Estimates from a network trained on simulations for materials that may not exist.

Calculations on Ga2AlAg (space group P4/mmm) with ML-r²SCAN yield an interband ε2 (5 eV) of 1.98.

With ML-r²SCAN, we obtain for YRh6Pt5 (space group Cmmm) an interband ε2 (5 eV) of 6.00.

Calculations on Y2MgIr4Ga3 (space group P-4m2) with ML-r²SCAN yield an interband ε2 (5 eV) of 6.33.

Calculations on ThTcGe2 (space group Pnma) with ML-r²SCAN yield an interband ε2 (5 eV) of 13.0.

With ML-r²SCAN, we obtain for Zn3Ag (space group C2/m) an interband ε2 (5 eV) of 2.24.

Calculations on RhCu6Ga12 (space group R-3) with ML-r²SCAN yield an interband ε2 (5 eV) of 6.48.

With ML-r²SCAN, we obtain for L1₂-ordered AgPd3 an interband ε2 (5 eV) of 4.89.

Calculations on Ti2Ni2Ge (space group Immm) with ML-r²SCAN yield an interband ε2 (5 eV) of 8.6.

With ML-r²SCAN, we obtain for GaSi7Tc2Ni4Mo8 (space group I4/mcm) an interband ε2 (5 eV) of 11.7.

With ML-r²SCAN, we obtain for ordered YTi2Al1.5In1.5NiIr2 (space group P3m1) an interband ε2 (5 eV) of 9.7.

Calculations on Sr3Zn2Ge (space group Cmcm) with ML-r²SCAN yield an interband ε2 (5 eV) of 4.42.

With ML-r²SCAN, we obtain for Sc5Se2 (space group C2/c) an interband ε2 (5 eV) of 6.59.

Calculations on MgGa3Al2 (space group Cmmm) with ML-r²SCAN yield an interband ε2 (5 eV) of 1.34.

Calculations on Sr2LaGa3Au11 (space group Imm2) with ML-r²SCAN yield an interband ε2 (5 eV) of 5.69.

Calculations on Ti5Mn4Au (space group P4/mmm) with ML-r²SCAN yield an interband ε2 (5 eV) of 9.3.

With ML-r²SCAN, we obtain for Ti2ZnPoPb2 (space group I4/mcm) an interband ε2 (5 eV) of 9.9.

Calculations on CeTiGa6 (space group P4/mmm) with ML-r²SCAN yield an interband ε2 (5 eV) of 10.7.

Calculations on CaCe3HfTlIr (space group P-31m) with ML-r²SCAN yield an interband ε2 (5 eV) of 7.52.

Calculations on La4AgC (space group Pmmn) with ML-r²SCAN yield an interband ε2 (5 eV) of 5.26.

With ML-r²SCAN, we obtain for Sr3Ir2Ge3 (space group Cmcm) an interband ε2 (5 eV) of 5.52.

Calculations on Tb2CaB18 (space group P4/mmm) with ML-r²SCAN yield an interband ε2 (5 eV) of 8.38.

Calculations on Pd3Al5 (space group I4/mmm) with ML-r²SCAN yield an interband ε2 (5 eV) of 7.14.

With ML-r2SCAN+rVV10, we obtain for Sc2MnRuB2 (space group P-4m2) an interband ε2 (5 eV) of 8.44.

Calculations on Pr5Co3Ag4P3Pd4 (space group P2) with ML-r²SCAN yield an interband ε2 (5 eV) of 7.38.